# Output of a DFT surrogate (not simulated directly)

InGaO2 (R32) | ML-r2SCAN | estimated band gap 0.86 eV